Surrogate-model predictions for known or invented materials

ML-r²SCAN run on La2PdSi5 in Cmcm finished: spectral reflectance R(λ) at 450 nm = 52.5 %
ML-r²SCAN run on CdLa2S4 in Fd-3m, at a temperature of 300 K finished: percentage contribution of four-phonon processes to the scattering of heat-carrying phonons = 11.0
ML-r2SCAN with HSE06 band edges run on AcK2Te4Y in P2/m, Ag substituting for K (remark: further charges may be stable) finished: donor ionization energy (+/0) = 2.10 eV
ML-r2SCAN shifted to the HSE06 gap run on CuF4Ni in I4/mcm finished: ordinary refractive index at 589 nm = 1.61
ML-r²SCAN run on Al2CaO2S2 in Cccm finished: r2SCAN gap without SOC = 4.35 eV
ML-r2SCAN+U run on O4Zn3 in Cmmm finished: stiffness matrix element C12 = 114 GPa
ML-r²SCAN run on Co5Ni2Si in Amm2 finished: spontaneous magnetization = 1.285 T
ML-r²SCAN run on AsSc2Se in Imma finished: interband imaginary permittivity ε″ at 0.5 eV = 5.1
ML-r2SCAN shifted to the HSE06 gap run on As6BaO24Si4 in R-3 finished: static index of refraction (electronic only) = 1.68
ML-r2SCAN+U and HSE06 run on As2CoCuO7 in P1 finished: largest thin-film piezoelectric coefficient e31,f = 1.04 C/m²
ML-r²SCAN run on LiY(PO4)F in C2/m finished: birefringence = 0.039
ML-r2SCAN+rVV10 shifted to the HSE06 gap run on PtS6Ti2 in P-1 finished: predicted absorption threshold measured from the band-gap energy = 0.147 eV